{"compound": "Mg2Pd3Ga", "space_group": "Fmmm", "method": "ML-r²SCAN", "permittivity at 633 nm (ε2)": 8.1}
{"compound": "BaAg2In4", "space_group": "Cmmm", "method": "ML-r²SCAN", "permittivity at 633 nm (ε2)": 19.4}
{"compound": "CaNiIrGa2", "space_group": "I-4m2", "method": "ML-r²SCAN", "permittivity at 633 nm (ε2)": 18.7}
{"compound": "AuTaN2", "space_group": "P4/mmm", "method": "ML-r²SCAN", "permittivity at 633 nm (ε2)": 10.2}
{"compound": "Zr8C2N", "space_group": "P-31m", "method": "ML-r²SCAN", "permittivity at 633 nm (ε2)": 16.3}
{"compound": "PdAuSn2", "space_group": "P21/m", "method": "ML-r²SCAN", "permittivity at 633 nm (ε2)": 21.2}
{"compound": "HfMnGa", "space_group": "P63/mmc", "method": "ML-r²SCAN", "permittivity at 633 nm (ε2)": 21.3}
{"compound": "Pd7InSb2Ag2", "space_group": "I4/mmm", "method": "ML-r²SCAN", "permittivity at 633 nm (ε2)": 18.5}
{"compound": "V3Mo3N4", "space_group": "Amm2", "method": "ML-r²SCAN", "permittivity at 633 nm (ε2)": 26.7}
{"compound": "ScMnAs2Au4", "space_group": "I-4", "method": "ML-r²SCAN", "permittivity at 633 nm (ε2)": 22.8}
{"compound": "Zr2Ir3Sn", "space_group": "P63/mmc", "method": "ML-r²SCAN", "permittivity at 633 nm (ε2)": 24.0}
{"compound": "Au2CuSn", "space_group": "P4/mmm", "method": "ML-r²SCAN", "permittivity at 633 nm (ε2)": 21.8}
{"compound": "TiTaFe4", "space_group": "F-43m", "method": "ML-r²SCAN", "permittivity at 633 nm (ε2)": 33.4}
{"compound": "HfCr6Se5", "space_group": "C2/m", "method": "ML-r²SCAN", "permittivity at 633 nm (ε2)": 9.6}
{"compound": "Mg3FeAl3Si2", "space_group": "Pmmm", "method": "ML-r²SCAN", "permittivity at 633 nm (ε2)": 31.8}
{"compound": "Li2Ru12B7", "space_group": "C2/m", "method": "ML-r²SCAN", "permittivity at 633 nm (ε2)": 27.7}
{"compound": "La2Ir3CuSn4", "space_group": "P-4m2", "method": "ML-r²SCAN", "permittivity at 633 nm (ε2)": 12.0}
{"compound": "PbMo3S6", "space_group": "P-6m2", "method": "ML-r²SCAN+rVV10", "permittivity at 633 nm (ε2)": 6.3}
{"compound": "Y4AlTe5", "space_group": "I4/mmm", "method": "ML-r²SCAN+rVV10", "permittivity at 633 nm (ε2)": 4.9}
{"compound": "Ga4Mo3Rh6W", "space_group": "P-1", "method": "ML-r²SCAN", "permittivity at 633 nm (ε2)": 33.1}
{"compound": "CrNiSc", "space_group": "P6/mmm", "method": "ML-r²SCAN", "permittivity at 633 nm (ε2)": 21.9}
{"compound": "DyScNb2Ga4", "space_group": "P-1", "method": "ML-r²SCAN", "permittivity at 633 nm (ε2)": 17.8}
{"compound": "Ir2Al5", "space_group": "C2/c", "method": "ML-r²SCAN", "permittivity at 633 nm (ε2)": 17.7}
{"compound": "La4GeAsTe2", "space_group": "P2/m", "method": "ML-r²SCAN+rVV10", "permittivity at 633 nm (ε2)": 6.3}
{"compound": "Y4Zn6InAgSn8", "space_group": "P-4m2", "method": "ML-r²SCAN", "permittivity at 633 nm (ε2)": 29.6}
{"compound": "Rh3Ge4", "space_group": "Pnma", "method": "ML-r²SCAN", "permittivity at 633 nm (ε2)": 21.9}
{"compound": "Pr3Nd2Zr5Sb10", "space_group": "Pmm2", "method": "ML-r²SCAN+rVV10", "permittivity at 633 nm (ε2)": 14.0}
{"compound": "CaCo2Ge2", "space_group": "I41/amd", "method": "ML-r²SCAN", "permittivity at 633 nm (ε2)": 13.6}
{"compound": "Fe3Si", "space_group": "P63/mmc", "method": "ML-r²SCAN", "permittivity at 633 nm (ε2)": 23.7}
{"compound": "Y4Co3Pt", "space_group": "Pmm2", "method": "ML-r²SCAN", "permittivity at 633 nm (ε2)": 22.9}
{"compound": "Ta3Se2", "space_group": "Aem2", "method": "ML-r²SCAN", "permittivity at 633 nm (ε2)": 19.3}
{"compound": "Pr2CuGa3", "space_group": "P6/mmm", "method": "ML-r²SCAN", "permittivity at 633 nm (ε2)": 11.6}